Machine-learning estimates, not calculations

compound; symmetry; case; functional; association energy (> 0 is attractive) for Fermi level at the valence band maximum [eV]
rhombohedral LaAlO3; R-3c; vacancy of O next to interstitial Li; ML-DFT-HSE06; -0.09